Si0.15625Ge0.84375–Si0.9375Sn0.0625 heterointerface grown on Hg0.0625Zn0.9375Se(001) by ML-HSE06+SOC (remark: this method failed a lab check) → conduction band offset Ec(Si0.9375Sn0.0625) − Ec(Si0.15625Ge0.84375) -0.54 eV
Zn0.5Cd0.5Se0.5Te0.5/In0.6875Al0.3125As0.75Sb0.25 on InAs0.875P0.125(001) by ML-HSE06+SOC (remark: this method failed a lab check) → conduction band offset Ec(In0.6875Al0.3125As0.75Sb0.25) − Ec(Zn0.5Cd0.5Se0.5Te0.5) -0.30 eV